Learned estimates of DFT results for materials that may not exist:

Mn2SCl2 (P-3m1), Cl vacancy | ML-DFT-HSE06 (remark: further charges may be stable) | transition level above valence band (0/-1): 2.84 eV
BaSiN2 (Cmce), substitutional C impurity at the N site | ML-r2SCAN with HSE06 band edges (remark: further charges may be stable) | transition level above valence band (0/-1): 1.49 eV
InSi2RhSe4 (Cc), Se vacancy | ML-r2SCAN+rVV10 with HSE06 band edges (remark: further charges may be stable) | transition level above valence band (0/-1): 1.05 eV
Rb3As5O9 (P31m), substitutional N impurity at the O site | ML-DFT-HSE06 (remark: further charges may be stable) | transition level above valence band (0/-1): 1.66 eV
CaZnNI (Pbca), Ce on Ca's site | ML-r2SCAN with HSE06 band edges (remark: further charges may be stable) | transition level above valence band (0/-1): 3.36 eV
BaHfN2 (P4/nmm), Y on Hf's site | ML-r2SCAN with HSE06 band edges (remark: further charges may be stable) | transition level above valence band (0/-1): 0.30 eV
MgHF2 (I4/mcm), interstitial F | ML-r2SCAN with HSE06 band edges (remark: further charges may be stable) | transition level above valence band (0/-1): 2.81 eV
KSr8Zn4Sb11O34 (P6_3mc), O vacancy | ML-DD-RSH-CAM (remark: further charges may be stable) | transition level above valence band (0/-1): 3.44 eV
Y2(CN2)3 (R-3c), substitutional Ca impurity at the Y site | ML-r2SCAN with HSE06 band edges (remark: further charges may be stable) | transition level above valence band (0/-1): 1.18 eV
InS (Immm), In vacancy | ML-DFT-r2SCAN (remark: further charges may be stable) | transition level above valence band (0/-1): 0.49 eV
ordered Cd0.5Zn0.5Te (R3m), substitutional Au impurity at the Zn site | ML-DD-RSH-CAM (remark: further charges may be stable) | transition level above valence band (0/-1): 0.52 eV
Ag5AlS4 (Pbca), substitutional vanadium impurity at the Ag site | ML-DFT-HSE06 (remark: further charges may be stable) | transition level above valence band (0/-1): 1.81 eV
KBePO4 (Pna2_1), substitutional Cl impurity at the O site | ML-DFT-HSE06 (remark: further charges may be stable) | transition level above valence band (0/-1): 4.64 eV
LuTb3O6 (C2), substitutional Mg impurity at the Tb site | ML-r2SCAN with HSE06 band edges (remark: further charges may be stable; 4f levels left out) | transition level above valence band (0/-1): 1.10 eV
ordered Si0.5Sn0.5 (P6_3mc), substitutional Al impurity at the Si site | ML-DD-RSH-CAM (remark: further charges may be stable) | transition level above valence band (0/-1): 0.02 eV
SrCu2S2 (Pnma), H interstitial defect | ML-DFT-HSE06 (remark: further charges may be stable) | transition level above valence band (0/-1): 1.07 eV
ScCuOSe (P4/nmm), Sc on the Cu site | ML-r2SCAN with HSE06 band edges (remark: further charges may be stable) | transition level above valence band (0/-1): 1.76 eV
MgZnW2N4 (Pmn2_1), N on the W site | ML-DFT-HSE06 (remark: further charges may be stable) | transition level above valence band (0/-1): 0.52 eV
RbGe3As3 (Pnma), substitutional Co impurity at the As site | ML-r2SCAN+rVV10 with HSE06 band edges (remark: further charges may be stable) | transition level above valence band (0/-1): 0.47 eV
Al3O3N (R-3m), Ac on Al's site | ML-r2SCAN with HSE06 band edges (remark: further charges may be stable) | transition level above valence band (0/-1): 5.70 eV
ScN (Fm-3m), substitutional C impurity at the N site | ML-r2SCAN with HSE06 band edges (remark: further charges may be stable) | transition level above valence band (0/-1): 0.35 eV
SiS2 (I-42d), substitutional B impurity at the Si site | ML-r2SCAN with HSE06 band edges (remark: further charges may be stable) | transition level above valence band (0/-1): 1.08 eV
Ge(TeO3)2 (P2_1/c), substitutional Cr impurity at the Te site | ML-DD-RSH-CAM (remark: further charges may be stable) | transition level above valence band (0/-1): 2.78 eV
Na3TaS4 (Pnma), substitutional Ti impurity at the Ta site | ML-r2SCAN+rVV10 with HSE06 band edges (remark: further charges may be stable) | transition level above valence band (0/-1): 0.96 eV
PdSe2O5 (C2/c), substitutional N impurity at the O site | ML-r2SCAN+rVV10 with HSE06 band edges (remark: further charges may be stable) | transition level above valence band (0/-1): 1.58 eV
HgCd2Te2Se (Cmc2_1), substitutional As impurity at the Te site | ML-DD-RSH-CAM (remark: further charges may be stable) | transition level above valence band (0/-1): 0.31 eV
NaGaTe2 (Fdd2), Ga on the Na site | ML-r2SCAN+rVV10 with HSE06 band edges (remark: further charges may be stable) | transition level above valence band (0/-1): 1.75 eV
CuAlS2 (I-42d), Cu vacancy | ML-r2SCAN with HSE06 band edges (remark: further charges may be stable) | transition level above valence band (0/-1): 0.26 eV
ordered Hf0.75Zr0.25O2 (P-1), substitutional N impurity at the O site | ML-r2SCAN with HSE06 band edges (remark: further charges may be stable) | transition level above valence band (0/-1): 1.77 eV
AgW3O9F (Cc), native F interstitial | ML-DD-RSH-CAM (remark: further charges may be stable) | transition level above valence band (0/-1): 1.89 eV
LiInMo3S8 (P3m1), H interstitial defect | ML-r2SCAN with HSE06 band edges (remark: further charges may be stable) | transition level above valence band (0/-1): 1.40 eV
MgAl2GeN4 (I-42m), Ge on the Al site | ML-r2SCAN with HSE06 band edges (remark: further charges may be stable) | transition level above valence band (0/-1): 4.36 eV